ML estimates for real and hypothetical materials (not first-principles results)

crystal	symmetry	theory	formation energy per atom including spin-orbit coupling [eV/atom]
YAuSSe	P4/nmm	ML-r²SCAN	-1.4
Na3TlI4	I4/mmm	ML-r2SCAN+rVV10	-1.2
vanadium pentoxide	Cm	ML-r²SCAN	-2.4
BaAgBi2	P4/nmm	ML-r2SCAN+rVV10	-0.6